Approximate values: calculated results with some random noise added.

For the lowest energy found at a separation of 5.01 Å relative to the nearest-neighbor pair (charge state +2) for a pair made of Si substituting for Ga and Te substituting for As in CuAu-I ordered InGaAs2 (P-4m2, #115, chemically ordered alloy), the approximate DFT (r2SCAN) value is -0.27 eV.
For a system consisting of Sc substituting for Al or Ga at the Al0.25Ga0.75N/GaN(0001) interface (at a coverage of 2.85 × 10¹⁴ atoms cm⁻²), the approximate hybrid DFT (HSE06) energy difference ΔE (Ga site in the bulk-like region of Al0.25Ga0.75N minus main interfacial site) is 0.0 eV.
With exchange and correlation described by approximate r2SCAN+rVV10 with HSE06 band edges, the electron barrier from WSi2N4 into MgCl2 for a MgCl2/WSi2N4 van der Waals heterostructure is 1.2 eV.
At the approximate hybrid DFT (HSE06) level, the pairing energy (positive = bound) for n-type limit, E_F = E_c for a pair made of Be substituting for Ga and Zn substituting for Ga in zinc blende gallium(III) arsenide (F-43m, #216) is about 0.3 eV.
Here the ΔΦ_Bn for the antimony impurity occupying silicon site 1 in plane 3, surrounded by 4 Si, at an amorphous Ni0.50Si0.50 contact on silicon (sample 3) is given by approximate HSE06 (VASP, unrelaxed) as about -1.0 eV.
If you need the hole barrier from PtTeSe into PtSTe for a PtSTe/PtTeSe van der Waals heterostructure (remark: this method failed a lab check: barrier for holes), approximate r2SCAN+rVV10 with HSE06 band edges gives -0.51 eV.
We report the approximate DFT (r2SCAN) migration barrier E_m in the [0 0 1] direction for interstitial Ag diffusion in zircon-type hafnium orthosilicate (I4_1/amd, #141, q = 0, unpaired electrons: 1) as 0.0 eV.
Checked the approximate DFT (r2SCAN) ΔE_seg (deepest site) for Cd-doped Rh at 700 K and got about -1.18 eV.
For the pairing energy (positive = bound) for neutral pair from neutral constituents for a pair made of Re substituting for W and a W vacancy in 2H-tungsten diselenide (remark: the donor level of Re_W is probably too deep), the approximate hybrid DFT (HSE06) value is about 0.7 eV.
When Si vacancy in Si2N2O (Cmc21) (remark: the host may rearrange around v_Si(-2); v_Si can rearrange into a lower defect) is treated with approximate DFT (r2SCAN), the (0/2-) CTL above the VBM is 1.6 eV.
In the case of substitutional Zn on Ge or Si sites at the Ge/Si(001) interface (at a coverage of 0.84 × 10¹⁴ atoms cm⁻²), the impurity energy at the interface relative to the Si interior from approximate DFT (r2SCAN) is -0.82 eV.
